Learned estimates of DFT results for materials that may not exist (not first-principles results).

ML-r²SCAN run on MnCo5Zn6 (Immm, #71) finished: wavelength (dip in reflectance) = 460 nm
ML-r²SCAN run on KAs4N7 (Pnma, #62) finished: bulk over shear modulus = 1.56
ML-r²SCAN shifted to the HSE06 gap run on Ba2C(IO4)2 (R-3m, #166) finished: birefringence at 589 nm = 0.175
ML-r²SCAN run on Sc3TaC4 (P3m1) finished: magnetic moment = 0.001 μB per atom
ML-r²SCAN+rVV10 run on Sc2AgInSe4 (I-42m, #121), (001) facet finished: predicted gap at face = 1.09 eV
ML-r²SCAN run on Ca4Zr3GaNi4Sn3 (Pm, #6) finished: resistivity times mean free path = 38.8 ×10⁻¹⁶ Ω m²
ML-r²SCAN run on MgMn2Pd3 (P4/nmm) finished: volume = 15.2 Å³ per atom
ML-r²SCAN+rVV10 run on amorphous Zr39N38H23 at 2.725 g/cm³ (remark: a learned potential made the glass) finished: mean bond length = 2.035 Å
ML-r²SCAN run on Ta3FeCo2N (Fd-3m) finished: cohesive energy = 6.68 eV/atom
ML-r²SCAN+rVV10 shifted to the HSE06 gap run on Cs2Ag2NpS4 (C2/m, #12) finished: refractive index at 589 nm = 2.57
ML-r²SCAN+rVV10 run on Ba3GaSb3 (Cmce, #64) finished: isochoric specific heat at 298 K = 0.202 J/(g K)
ML-r²SCAN + SOC run on RbAgGeO3 (Ibca, #73) finished: conduction spin splitting = 0.0 meV
ML-r²SCAN run on Ba2Pt3Zn (Fmmm) finished: interband ε2 (1.5 eV) = 13.3
ML-r²SCAN run on Ag3Zn2F7 (I4/mmm, #139) finished: elastic constant (C66) = 14.0 GPa
ML-r²SCAN+rVV10 run on Nb2PdSe4O2 (C2/m) finished: rms Fermi velocity = 4.38 ×10⁵ m/s
ML-r²SCAN+rVV10 run on Cu3Au(111) on Al-ended Ti3AlC2(0001) (312 MAX structure) (remark: this method failed a lab check) finished: contact angle = 28 degrees